These calculated values have been blurred a little, so none is exact

1. wurtzite AlN (space group P6$_{3}$mc), boron interstitial migration, 3+ charge state: approximate r2SCAN migration energy for two-dimensional diffusion in the (0 0 1) plane 0.82 eV
2. fluorite-type CaF$_{2}$ (space group Fm$\bar{3}$m), gallium interstitial migration, 3+ charge state: approximate r2SCAN (remark: r2SCAN's barrier changed by -0.60 eV from the smaller supercell to the larger, so it may not be converged in the cell's size) three-dimensional migration energy 1.28 eV
3. 4H-SiC (space group P6$_{3}$mc), arsenic interstitial migration, 3+ charge state: approximate r2SCAN migration energy for two-dimensional diffusion in the (0 0 1) plane 2.24 eV
4. bixbyite Y$_{2}$O$_{3}$ (space group Ia$\bar{3}$), silver interstitial migration, 1+ charge state: approximate HSE06 three-dimensional migration energy 0.56 eV
5. rhombohedral LiTaO$_{3}$ (space group R3c), palladium interstitial migration, 2+ charge state, unpaired electrons: 2: approximate HSE06 (remark: If the spin changes on the way, to 0 unpaired electrons, the barrier in r2SCAN could be as low as 1.75 eV; If the spin changes on the way, to 0 unpaired electrons, the barrier in HSE06 could be as low as 1.71 eV) three-dimensional migration energy 1.95 eV
6. ordered crystalline InGaZnO$_{4}$ (space group P2/m), iron interstitial migration, 3+ charge state, unpaired electrons: 5: approximate r2SCAN ΔE$_{m}$ ([0 1 0] direction) 0.73 eV
7. zinc-blende ZnS (space group F$\bar{4}$3m), arsenic interstitial migration, 1- charge state: approximate r2SCAN three-dimensional migration energy 0.83 eV
8. HfZrO4 (space group Pc), Ga migration by the interstitial mechanism, ordered ferroelectric, charge +3: approximate r2SCAN ΔE$_{m}$ ([1 0 0] direction) 1.65 eV
9. C54 TiSi$_{2}$ (space group Fddd), diffusion of titanium-site manganese via titanium vacancies: approximate r2SCAN ΔE$_{m}$ ([0 1 1] direction) 3.91 eV
10. TiO2 (space group I41/amd), La migration by the vacancy mechanism, anatase, on Ti's site, paired with a vacancy of Ti, charge -5: approximate r2SCAN ΔE$_{m}$ ([1 0 0] direction) 2.23 eV
11. zinc-blende ZnSe (space group F$\bar{4}$3m), potassium interstitial migration, 1+ charge state: approximate r2SCAN three-dimensional migration energy 0.62 eV
12. hexagonal La$_{2}$O$_{3}$ (space group P$\bar{3}$m1), carbon interstitial migration, 4+ charge state: approximate r2SCAN (remark: The lowest form's or the saddle's largest moves, in the smaller cell and then in HSE06, add up to over 0.8 Å, so HSE06's value is less sure) migration energy for two-dimensional diffusion in the (0 0 1) plane 1.54 eV